rhombohedral Zn3CdS4 (R3m) / ML-r2SCAN meta-GGA / α_h: 1.2
In6Mo4As10O35 (Pmc21) / ML-r2SCAN meta-GGA / α_h: 6
monoclinic SbGaCa2O6 (C2/c) / ML-r2SCAN meta-GGA / α_h: 4
CeSn7O16 (P-1) / ML-r2SCAN meta-GGA / α_h: 4
cubic Cr2Hf2O7 (Fd-3m) / ML-r2SCAN meta-GGA / α_h: 3
trigonal BaCd2P2O8 (P-3) / ML-r2SCAN meta-GGA / α_h: 11
LiMo2SbO8 (C2/c) / ML-r2SCAN meta-GGA / α_h: 4
hexagonal Y3CuSnS7 (P6_3) / ML-r2SCAN meta-GGA / α_h: 1.6
monoclinic Ga32O47Se (C2) / ML-r2SCAN meta-GGA / α_h: 7
rhombohedral Pr2O3 (R-3c) / ML-r2SCAN meta-GGA / α_h: 4
orthorhombic KSr2ZrGaO6 (Pbcn) / ML-r2SCAN meta-GGA / α_h: 6
Bi2O2(MnN2) (P-3m1) / ML-r2SCAN meta-GGA / α_h: 1.5
Na4ZnAs2 (R-3m) / ML-r2SCAN+rVV10 and r2SCAN / α_h: 2.2
triclinic LaBi8MoBrO16 (P-1) / ML-r2SCAN meta-GGA / α_h: 6
orthorhombic CaAl6InAs7 (Pmm2) / ML-r2SCAN+rVV10 and r2SCAN / α_h: 0.7
orthorhombic Y2Zn2O5 (Pnma) / ML-r2SCAN meta-GGA / α_h: 3
triclinic Sr4Ag4RuCl2O8 (P-1) / ML-r2SCAN meta-GGA / α_h: 4
rhombohedral Sc3VO6 (R-3) / ML-r2SCAN meta-GGA / α_h: 5
BiZnO3 (R3) / ML-r2SCAN meta-GGA / α_h: 3
hexagonal SrMgOTe (P6_3mc) / ML-r2SCAN+rVV10 and r2SCAN / α_h: 2.0
Cs2S2 (Pbam) / ML-r2SCAN+rVV10 and r2SCAN / α_h: 5
Ra3HfO5 (P4/ncc) / ML-r2SCAN meta-GGA / α_h: 6
triclinic RbLuRh2Br6F4 (P1) / ML-r2SCAN meta-GGA / α_h: 5
PtSb2S6 (C2) / ML-r2SCAN+rVV10 and r2SCAN / α_h: 0.7